A fitted model's guesses for possibly hypothetical materials (not first-principles results).

RhTa<sub>3</sub>(PO<sub>4</sub>)<sub>6</sub> (R3, #146) | ML-r²SCAN+U and HSE06 | ε<sub>inf</sub>: 3.09
BeSnO3 (R-3c) | ML-r2SCAN | ε<sub>inf</sub>: 3.73